Values estimated by a neural network for known or invented materials.

ML-r2SCAN+U run on Cr₃O₂Cl₆ (No. 122) finished: elastic constant C12 = 19 GPa
ML-r2SCAN+rVV10 run on Ba2AgP (Fm-3m), at 300 K finished: frequency below which phonons contribute 90% of κL = 112 cm⁻¹
ML-r²SCAN run on Zn₂Ba₈S (No. 12) finished: ρλ product along the least favorable axis = 93 ×10⁻¹⁶ Ω m²
ML-HSE06 + spin-orbit coupling run on In0.5Ga0.5As/Al0.75Ga0.25As0.9375Sb0.0625 on GaAs(001) finished: predicted Eg(Al₀.₇₅Ga₀.₂₅As₀.₉₃₇₅Sb₀.₀₆₂₅) = 1.78 eV